SnAgLa (P63mc) by ML-r2SCAN meta-GGA -> ρ(300 K) 53 uOhm cm
Zr7Ir (P4/mmm) by ML-DFT (PBEsol) -> ρ(300 K) 53 uOhm cm
Sc4SiB4N (R3m) by ML-r2SCAN meta-GGA -> ρ(300 K) 30.8 uOhm cm
Zn3Fe12B6Pd8 (Fm-3m) by ML-DFT (PBEsol) -> ρ(300 K) 44.6 uOhm cm
PtTiGe (P-62m) by ML-DFT (PBEsol) -> ρ(300 K) 110 uOhm cm
ordered Na0.5Li0.5C6 (Immm) by ML-r2SCAN meta-GGA -> ρ(300 K) 4.7 uOhm cm
Sn9Ni4Sr5 (Pmm2) by ML-r2SCAN meta-GGA -> ρ(300 K) 43.8 uOhm cm
SnPtCa (Imm2) by ML-r2SCAN meta-GGA -> ρ(300 K) 29.8 uOhm cm
Os3InLaAc9 (I4/mmm) by ML-r2SCAN meta-GGA -> ρ(300 K) 130 uOhm cm
Fe2Ga6Zn9Al2Sc2 (R3) by ML-DFT (PBEsol) -> ρ(300 K) 58 uOhm cm
Y2Ge (Pmma) by ML-r2SCAN meta-GGA -> ρ(300 K) 131 uOhm cm
Ag2ThSi2 (I4/mmm) by ML-r2SCAN meta-GGA -> ρ(300 K) 21.8 uOhm cm
Ni6Ga6InAlSm9 (Cm) by ML-r2SCAN meta-GGA -> ρ(300 K) 117 uOhm cm
Bi3Sc4Se (Cmmm) by ML-r2SCAN meta-GGA -> ρ(300 K) 31.9 uOhm cm
MoFe14Si (Cmmm) by ML-r2SCAN meta-GGA -> ρ(300 K) 38.3 uOhm cm
SbAgCoAl (P4/nmm) by ML-r2SCAN meta-GGA -> ρ(300 K) 16.6 uOhm cm